Rough figures, taken from calculations and perturbed at random

## SiGe, ordered as zinc blende (the real alloy is random), complex of gallium substituting for silicon and substitutional tin on the germanium sublattice
approximate HSE06 results
remark: Sn_Ge(0) can rearrange into a lower defect
binding energy in the neutral charge state: -0.05 eV

## monoclinic HfO2, Al_Hf substitution next to substitutional Ca on the Hf sublattice
approximate HSE06 results
remark: the host may rearrange around Al_Hf–Ca_Hf(-1)
-1/-3 charge-state transition energy above the VBM: 2.1 eV

## β-Ga2O3 (C2/m), Ga interstitial beside substitutional Al on the Ga sublattice
approximate HSE06 results
binding energy (positive if they attract) (Fermi level at mid-gap): 0.16 eV

## w-AlN, nearest-neighbour pair of a vacancy on the N sublattice and the Zr_Al substitutional defect
approximate HSE06 results
transition level above valence band (0/-1): 4.03 eV

## 4H-SiC (P63mc), As on Si's site next to F on C's site
approximate HSE06 results
fixed-charge binding energy (q = 0): 2.32 eV

## Hf0.5Zr0.5O2 in hafnia's polar orthorhombic form, with Hf and Zr in alternate (001) planes, single H interstitial and a vacant Zr site side by side
approximate HSE06 results
remark: v_Zr can rearrange into a lower defect
equilibrium binding energy at mid-gap: 2.48 eV

## sapphire (Al2O3), F on O's site next to Zr on Al's site
approximate HSE06 results
binding energy (attraction positive) for F_O(-1) + Zr_Al(0) → F_O–Zr_Al(-1): 1.72 eV

## C (Fd-3m), substitutional sulfur on the carbon sublattice next to substitutional tin on the carbon sublattice
approximate HSE06 results
remark: S_C–Sn_C(-2) has rearranged away from the named sites; the host may rearrange around S_C–Sn_C(-2); S_C–Sn_C(-2) may not be converged
energy lowering upon pairing, S_C(-1) + Sn_C(0) + e⁻ → S_C–Sn_C(-2): 1.71 eV

## hexagonal La2O3, hafnium on the lanthanum site next to substitutional zirconium on the lanthanum sublattice
approximate HSE06 results
binding energy of the pair in charge state -2: 0.14 eV

## hexagonal BN, extra H atom between lattice sites and a vacant B site side by side
approximate HSE06 results
thermodynamic charge transition level (-1/-2) from the valence band: 3.51 eV

## wurtzite GaN, Zn on Ga's site next to interstitial F
approximate HSE06 results
remark: Zn_Ga–F_i can rearrange into a lower defect; F_i can rearrange into a lower defect
binding energy (positive if they attract) (Fermi level at mid-gap): -0.53 eV

## zinc-blende ZnS, Cd_Zn bound to a nearest-neighbour Zn vacancy with charge -2
approximate r2SCAN results
migration barrier (in all three dimensions): 1.34 eV